According to ML-DFT (r2SCAN), NaSr2LiH6 (space group Fm-3m) has a mean electron effective mass of 0.5 electron masses.

At the ML-r2SCAN+rVV10 level, NbC10O2H10Cl6 (space group P-1) shows a mean electron effective mass of 14 electron masses.

According to ML-r2SCAN+rVV10, Ac2GeBr2 (space group P-3m1) has a mean electron effective mass of 0.4 electron masses.

According to ML-r2SCAN+rVV10, K5GeBi3 (space group P2_1/c) has a mean electron effective mass of 0.7 electron masses.

At the ML-DFT (r2SCAN) level, K8Sr32Si2Te27S8 (space group Fmm2) shows a mean electron effective mass of 0.7 electron masses.

At the ML-r2SCAN+rVV10 level, CoGeF4 (space group P-1) shows a mean electron effective mass of 10 electron masses.

According to ML-r2SCAN+U, CrV3Sb2(PO4)6 (space group P1) has a mean electron effective mass of 31 electron masses.

At the ML-r2SCAN+rVV10 level, CsCd2F5·2H2O (space group Immm) shows a mean electron effective mass of 0.5 electron masses.